{"formula": "a-Ga41S31Ge28", "xc": "ML-r2SCAN+rVV10", "remark": "a learned potential made the glass", "average bond length d_avg [Å]": 2.41}
{"formula": "a-Co48Si44H8 (2.178 g/cc)", "xc": "ML-r2SCAN+rVV10", "remark": "a learned potential made the glass", "average bond length d_avg [Å]": 2.19}
{"formula": "amorphous As63S37", "xc": "ML-r2SCAN+rVV10", "remark": "a learned potential made the glass", "average bond length d_avg [Å]": 2.37}
{"formula": "amorphous Co54B46 oxynitride with 40% N", "xc": "ML-r2SCAN+rVV10", "remark": "a learned potential made the glass", "average bond length d_avg [Å]": 1.82}
{"formula": "a-N0.33Si0.25C0.22H0.2 (2.798 g/cc)", "xc": "ML-r2SCAN+rVV10", "remark": "a learned potential made the glass", "average bond length d_avg [Å]": 1.69}
{"formula": "a-Al0.56Y0.44OxNy (N/(N+O) = 0.28)", "xc": "ML-r2SCAN+rVV10", "remark": "a learned potential made the glass", "average bond length d_avg [Å]": 2.09}
{"formula": "amorphous Co39B27Ta21Fe13 alloy", "xc": "ML-r²SCAN", "remark": "a learned potential made the glass", "average bond length d_avg [Å]": 2.48}
{"formula": "a-Al2O3-La2O3-HfO2 (42.7 mol% La2O3 and 5.8 mol% HfO2, balance Al2O3)", "xc": "ML-r2SCAN+rVV10", "remark": "a learned potential made the glass", "average bond length d_avg [Å]": 2.19}
{"formula": "amorphous Nb69La31 oxide", "xc": "ML-r2SCAN+rVV10", "remark": "a learned potential made the glass", "average bond length d_avg [Å]": 2.18}
{"formula": "a-Ta2O5-La2O3-ZrO2 (29.9 mol% La2O3 and 29.1 mol% ZrO2, balance Ta2O5)", "xc": "ML-r2SCAN+rVV10", "remark": "a learned potential made the glass", "average bond length d_avg [Å]": 2.22}
{"formula": "a-Ta2O5-Al2O3-Nb2O5 (22 mol% Al2O3 and 19 mol% Nb2O5, balance Ta2O5)", "xc": "ML-r2SCAN+rVV10", "remark": "a learned potential made the glass", "average bond length d_avg [Å]": 1.92}
{"formula": "amorphous Si45Al33Hf22 oxide", "xc": "ML-r2SCAN+rVV10", "remark": "a learned potential made the glass", "average bond length d_avg [Å]": 1.82}
{"formula": "a-Al0.81Ge0.19OxNy (N/(N+O) = 0.2)", "xc": "ML-r2SCAN+rVV10", "remark": "a learned potential made the glass", "average bond length d_avg [Å]": 1.83}
{"formula": "a-B2O3-SiO2-Al2O3 (38.3 mol% B2O3 and 18 mol% Al2O3, balance SiO2)", "xc": "ML-r2SCAN+rVV10", "remark": "a learned potential made the glass", "average bond length d_avg [Å]": 1.55}
{"formula": "a-Al2O3-Y2O3-B2O3-P2O5 (20 mol% Y2O3, 19 mol% B2O3 and 16 mol% P2O5, balance Al2O3)", "xc": "ML-r2SCAN+rVV10", "remark": "a learned potential made the glass", "average bond length d_avg [Å]": 1.86}
{"formula": "a-Si0.68Ca0.23Al0.09OxNy (N/(N+O) = 0.13)", "xc": "ML-r2SCAN+rVV10", "remark": "a learned potential made the glass", "average bond length d_avg [Å]": 1.90}
{"formula": "a-B2O3-Al2O3-MgO-SiO2 (25.2 mol% MgO, 21.8 mol% Al2O3 and 6.7 mol% SiO2, balance B2O3)", "xc": "ML-r2SCAN+rVV10", "remark": "a learned potential made the glass", "average bond length d_avg [Å]": 1.65}
{"formula": "a-B0.52C0.25H0.15N0.08 (2.634 g/cc)", "xc": "ML-r2SCAN+rVV10", "remark": "a learned potential made the glass", "average bond length d_avg [Å]": 1.64}
{"formula": "amorphous Fe74Co14B9Zr3 alloy", "xc": "ML-r²SCAN", "remark": "a learned potential made the glass", "average bond length d_avg [Å]": 2.55}
{"formula": "amorphous Ir66B34 alloy", "xc": "ML-r²SCAN", "remark": "a learned potential made the glass", "average bond length d_avg [Å]": 2.55}
{"formula": "a-Zr93Si4N3 (2.710 g/cc)", "xc": "ML-r2SCAN+rVV10", "remark": "a learned potential made the glass", "average bond length d_avg [Å]": 2.75}
{"formula": "a-Sb41S26W17Si16", "xc": "ML-r2SCAN+rVV10", "remark": "a learned potential made the glass", "average bond length d_avg [Å]": 2.58}
{"formula": "a-Si63H15C13Cu9 (2.206 g/cc)", "xc": "ML-r2SCAN+rVV10", "remark": "a learned potential made the glass", "average bond length d_avg [Å]": 2.23}
{"formula": "amorphous Fe70B16C14 alloy", "xc": "ML-r²SCAN", "remark": "a learned potential made the glass", "average bond length d_avg [Å]": 2.41}
{"formula": "a-S71Ga16Zr13", "xc": "ML-r2SCAN+rVV10", "remark": "a learned potential made the glass", "average bond length d_avg [Å]": 2.32}
{"formula": "amorphous B41C59 at 1.868 g/cm³", "xc": "ML-r2SCAN+rVV10", "remark": "a learned potential made the glass", "average bond length d_avg [Å]": 1.57}
{"formula": "a-Al0.83Si0.17OxNy (N/(N+O) = 0.45)", "xc": "ML-r2SCAN+rVV10", "remark": "a learned potential made the glass", "average bond length d_avg [Å]": 1.82}
{"formula": "amorphous ZrO2-doped Al2O3 (13.1 mol% ZrO2)", "xc": "ML-r2SCAN+rVV10", "remark": "a learned potential made the glass", "average bond length d_avg [Å]": 1.84}
{"formula": "a-Te76As17N7", "xc": "ML-r2SCAN+rVV10", "remark": "a learned potential made the glass", "average bond length d_avg [Å]": 2.71}
{"formula": "amorphous Ni50Zr20La20Te10 oxide", "xc": "ML-r2SCAN+rVV10", "remark": "a learned potential made the glass", "average bond length d_avg [Å]": 2.19}
{"formula": "a-In2O3-SnO2-Ga2O3-SiO2 (32.1 mol% SnO2, 15.3 mol% SiO2 and 13.7 mol% Ga2O3, balance In2O3)", "xc": "ML-r2SCAN+rVV10", "remark": "a learned potential made the glass", "average bond length d_avg [Å]": 2.05}
{"formula": "a-Si0.2Sb0.2Se0.6", "xc": "ML-r2SCAN+rVV10", "remark": "a learned potential made the glass", "average bond length d_avg [Å]": 2.44}